Y$_{19}$Ge$_{6}$As$_{8}$Ru$_{2}$Rh$_{2}$ (R$\bar{3}$m, No. 166) was studied in ML-r2SCAN+rVV10, where its ε$_{2}$^inter(0.75 eV) equals 23.7.
La$_{2}$Ag$_{3}$InAu$_{4}$ (P$\bar{4}$m2, No. 115) was studied in ML-DFT-r2SCAN, where its ε$_{2}$^inter(0.75 eV) equals 53.
LiHgAs (Pnma, No. 62) was studied in ML-r2SCAN+rVV10, where its ε$_{2}$^inter(0.75 eV) equals 7.0.
CoIr$_{2}$ (P4/mmm, No. 123) was studied in ML-DFT-r2SCAN, where its ε$_{2}$^inter(0.75 eV) equals 113.
Within ML-DFT-r2SCAN, Tb$_{2}$MnTi$_{6}$ (I4/m, No. 87) is found to have an ε$_{2}$^inter(0.75 eV) of 47.4.
Within ML-DFT-r2SCAN, Ru2Ag8Sn (C2/m) is found to have an ε$_{2}$^inter(0.75 eV) of 56.
Within ML-DFT-r2SCAN, InPt$_{2}$O$_{6}$ (P$\bar{3}$1m, No. 162) is found to have an ε$_{2}$^inter(0.75 eV) of 6.1.
Within ML-DFT-r2SCAN, MgFeRu$_{4}$Ga$_{2}$ (P4/mmm, No. 123) is found to have an ε$_{2}$^inter(0.75 eV) of 53.
V2Te2Fe5 (Cm) was studied in ML-DFT-r2SCAN, where its ε$_{2}$^inter(0.75 eV) equals 32.9.
Within ML-DFT-r2SCAN, BaCoGa (Imma, No. 74) is found to have an ε$_{2}$^inter(0.75 eV) of 31.8.
Within ML-DFT-r2SCAN, SrPd2Ag3 (P4/mmm) is found to have an ε$_{2}$^inter(0.75 eV) of 27.4.
Within ML-DFT-r2SCAN, Sr$_{5}$Y$_{15}$In$_{4}$Cu$_{8}$ (P6$_{3}$mc, No. 186) is found to have an ε$_{2}$^inter(0.75 eV) of 45.5.